Q: What does ML-r2SCAN give for TiN on GaAs(001)?
A: The specific interfacial energy is 1.73 J/m^2.

Task: estimate the ML-r2SCAN result for PtIn2/Si (110), with interfacial Mg.
Answer: specific interfacial energy 0.68 J/m^2

Q: What does ML-r2SCAN give for Mg2Er/Si (001)?
A: The specific interfacial energy is -0.17 J/m^2.

Task: estimate the ML-r2SCAN result for Y5Sn3 on diamond(001).
Answer: specific interfacial energy 3.60 J/m^2

Task: estimate the ML-r2SCAN result for HfNi2Si2/β-Ga2O3 (100).
Answer: specific interfacial energy -0.63 J/m^2

Task: estimate the ML-r2SCAN result for MoAl5/BeTe (110).
Answer: specific interfacial energy 1.18 J/m^2

Task: estimate the ML-r2SCAN result for VPd2 on GaSb(001).
Answer: specific interfacial energy 0.02 J/m^2

Task: estimate the ML-r2SCAN result for V3Sn/GaN (000-1).
Answer: specific interfacial energy 0.60 J/m^2

Task: estimate the ML-r2SCAN result for Ni/c-BN (110).
Answer: specific interfacial energy 3.83 J/m^2

Q: What does ML-r2SCAN give for ScSi/AlAs (001)?
A: The specific interfacial energy is 0.06 J/m^2.

Task: estimate the ML-r2SCAN result for Nb3Ge/ZnO (0001).
Answer: specific interfacial energy -1.53 J/m^2

Q: What does ML-r2SCAN give for MgIr2 on c-BN(110)?
A: The specific interfacial energy is 3.71 J/m^2.

Q: What does ML-r2SCAN give for Ni2B/F-terminated diamond (001)?
A: The specific interfacial energy is -1.85 J/m^2.

Q: What does ML-r2SCAN give for LaSn3/InGaAs2 (001)?
A: The specific interfacial energy is -0.03 J/m^2.

Q: What does ML-r2SCAN give for NbSi2 on ZnO(10-10)?
A: The specific interfacial energy is 1.26 J/m^2.

Task: estimate the ML-r2SCAN result for TaAl3/diamond (111).
Answer: specific interfacial energy 3.26 J/m^2

Task: estimate the ML-r2SCAN result for TiIr/O-terminated diamond (111).
Answer: specific interfacial energy -6.03 J/m^2

Q: What does ML-r2SCAN give for Y3Si5/3C-SiC (001)?
A: The specific interfacial energy is 1.87 J/m^2.

Task: estimate the ML-r2SCAN result for YPt3/BeTe (001).
Answer: specific interfacial energy 0.23 J/m^2

Task: estimate the ML-r2SCAN result for TiRh3/ZnO (000-1).
Answer: specific interfacial energy -0.38 J/m^2

Q: What does ML-r2SCAN give for ErPt3/6H-SiC (0001)?
A: The specific interfacial energy is 1.13 J/m^2.

Task: estimate the ML-r2SCAN result for MgRh on CdZnTe2(110).
Answer: specific interfacial energy 0.17 J/m^2

Q: What does ML-r2SCAN give for α-FeSi2 on AlAs(110)?
A: The specific interfacial energy is 1.89 J/m^2.

Task: estimate the ML-r2SCAN result for ScNi/SiGe (110).
Answer: specific interfacial energy -0.57 J/m^2

Task: estimate the ML-r2SCAN result for YB12 on 3C-SiC(001).
Answer: specific interfacial energy 2.07 J/m^2

Q: What does ML-r2SCAN give for Hf3Si2 on 6H-SiC(000-1)?
A: The specific interfacial energy is 1.84 J/m^2.

Q: What does ML-r2SCAN give for Be4B/InP (001)?
A: The specific interfacial energy is 1.14 J/m^2.

Task: estimate the ML-r2SCAN result for PdIn/CdZnTe2 (001).
Answer: specific interfacial energy 0.72 J/m^2

Task: estimate the ML-r2SCAN result for Ti3SiC2/3C-SiC (110).
Answer: specific interfacial energy 1.10 J/m^2

Q: What does ML-r2SCAN give for Rh3Se8/BeTe (001)?
A: The specific interfacial energy is 0.60 J/m^2.

Q: What does ML-r2SCAN give for Pt3Pb/AlAs (110)?
A: The specific interfacial energy is -0.65 J/m^2.

Q: What does ML-r2SCAN give for NbRh/SiGe (110)?
A: The specific interfacial energy is -0.10 J/m^2.